Estimates for ideal, clean interfaces

1. ZrC(001)/Ag(001) interface: ML-estimated r2SCAN+rVV10 (remark: this method has passed no lab check, and failed one on pairs that react) work of separation 1.53 J/m²
2. Sr₃SnO(100) [Pm3̄m] on InTe(111) [Fm3̄m]: ML-estimated r2SCAN+rVV10 work of separation 1.55 J/m²
3. In(001) [I4/mmm] on NaYS₂(0001) [R3̄m]: ML-estimated r2SCAN+rVV10 (remark: this method failed a lab check: work of separation) work of separation 0.51 J/m²
4. Im-3m Mo(110) on P63/mmc GaSe(0001): ML-estimated r2SCAN+rVV10 (remark: this method failed a lab check: work of separation) work of separation 1.19 J/m²
5. Ce(001) on TaN-ended TaN(11−21) (ε-TaN structure): ML-estimated r2SCAN+rVV10 (remark: this method has passed no lab check, and failed one on pairs that react) work of separation 3.24 J/m²
6. CuS(0001) [P6₃/mmc] on V₃Ge(111) [Pm3̄n]: ML-estimated r2SCAN+rVV10 work of separation 4.29 J/m²
7. LaAlO₃(112̄0) [R3̄c] on MgTiO₃(011̄2) [R3̄]: ML-estimated r2SCAN+rVV10 work of separation 1.71 J/m²
8. Bi(011̄2) [R3̄m] on LuPO₄(110) [I4₁/amd]: ML-estimated r2SCAN+rVV10 (remark: this method failed a lab check: work of separation) work of separation 0.29 J/m²
9. Cmcm Zr3AlN(021) on Pcca BiGaO3(001): ML-estimated r2SCAN+rVV10 (remark: this method failed a lab check: work of separation) work of separation 2.94 J/m²
10. Ba₂NF(0001) [R3̄m] on CuGaSe₂(110) [I4̄2d]: ML-estimated r2SCAN+rVV10 work of separation 0.59 J/m²
11. TiB(101) [Pnma] on BeSe(111)A [F4̄3m]: ML-estimated r2SCAN+rVV10 (remark: this method failed a lab check: work of separation) work of separation 2.47 J/m²
12. PtSi(011)/Pt(111) interface: ML-estimated r2SCAN+rVV10 (remark: this method has passed no lab check, and failed one on pairs that react) work of separation 3.56 J/m²
13. I4/mmm ZrH2(101) on Cmcm HfSi2(010): ML-estimated r2SCAN+rVV10 work of separation 2.64 J/m²
14. I41md NbP(001) on P4/mbm YB4(001): ML-estimated r2SCAN+rVV10 work of separation 4.22 J/m²
15. WO₂(100)/TiAl(101) interface: ML-estimated r2SCAN+rVV10 (remark: this method has passed no lab check, and failed one on pairs that react) work of separation 2.48 J/m²
16. YSi₂(112̄0) [P6/mmm] on PbS(110) [Fm3̄m]: ML-estimated r2SCAN+rVV10 (remark: this method failed a lab check: work of separation) work of separation 0.71 J/m²
17. NaH(100) [Fm3̄m] on SnO(001) [P4/nmm]: ML-estimated r2SCAN+rVV10 work of separation 0.17 J/m²
18. Nb₃Pt(111) [Pm3̄n] on KYS₂(0001) [R3̄m]: ML-estimated r2SCAN+rVV10 (remark: this method failed a lab check: work of separation) work of separation 0.45 J/m²
19. Ir₄Si₅(001) [P2₁/m] on Na₂PtO₂(011) [Immm]: ML-estimated r2SCAN+rVV10 (remark: this method failed a lab check: work of separation) work of separation 1.34 J/m²
20. LaZn(110) [Pm3̄m] on ZnO(112̄0) [P6₃mc]: ML-estimated r2SCAN+rVV10 (remark: this method failed a lab check: work of separation) work of separation 2.07 J/m²
21. Ag₂F(011̄1) [P3̄m1] on SrSe(100) [Fm3̄m]: ML-estimated r2SCAN+rVV10 (remark: this method failed a lab check: work of separation) work of separation 0.99 J/m²
22. Nb₂B₃(010) [Cmcm] on GdTaO₄(111̄) [P2/c]: ML-estimated r2SCAN+rVV10 (remark: this method failed a lab check: work of separation) work of separation 1.8 J/m²
23. Mo₃Te₄(112̄0) [R3̄] on ZnAl₂S₄(110) [Fd3̄m]: ML-estimated r2SCAN+rVV10 (remark: this method failed a lab check: work of separation) work of separation 0.43 J/m²
24. Sb₂S₃(100) [Pnma] on LaGaO₃(100) [Pnma]: ML-estimated r2SCAN+rVV10 work of separation 0.46 J/m²
25. NbGa₃(101) [I4/mmm] on In(001) [I4/mmm]: ML-estimated r2SCAN+rVV10 work of separation 1.97 J/m²
26. FePt(101) [P4/mmm] on Ir(100) [Fm3̄m]: ML-estimated r2SCAN+rVV10 work of separation 4.79 J/m²
27. Pm-3m RbGeI3(100) on Pnma SrSnO3(010): ML-estimated r2SCAN+rVV10 work of separation 0.83 J/m²
28. P21/m ZrTe3(001) on P42/mnm GeO2(110): ML-estimated r2SCAN+rVV10 (remark: this method failed a lab check: work of separation) work of separation 0.33 J/m²
29. tetragonal zirconia-type ZrO₂(001)/La(001) interface: ML-estimated r2SCAN+rVV10 (remark: this method failed a lab check: a work of adhesion's change between two substrates) work of separation 1.63 J/m²
30. Cmcm YSi(010) on C2/m Hf2Te(001): ML-estimated r2SCAN+rVV10 work of separation 1.33 J/m²
31. WN(101̄2) [P6̄m2] on InTe(110) [Fm3̄m]: ML-estimated r2SCAN+rVV10 work of separation 2.29 J/m²
32. P4/nmm ZrSiS(001) on P4/nmm LaCuOS(001): ML-estimated r2SCAN+rVV10 (remark: this method failed a lab check: work of separation) work of separation 0.9 J/m²